Surrogate-model predictions for materials that may not exist (not calculations).

When Ca2CrNbO6 in P2_1/c, monoclinic is calculated with ML-HSE06, the predicted VBM–CBM gap is 3.60 eV.